ML-r²SCAN+SOC predicts that C₁₆H₂₈Cl₂F₆P₂La (P1̄) has a spin-splitting strength α in the conduction band of 0.0000 eV Å.

ML-r²SCAN+rVV10 gives SbSe₂Br₄ (P1̄) an electron density-of-states effective mass of 3.6 m₀.